Machine-learning estimates, not calculations

According to ML-predicted r²SCAN+rVV10, a film of hexagonal WC(101̄0) on hexagonal Nb₂AlC(101̄0) has a work of separation of 3.05 J/m².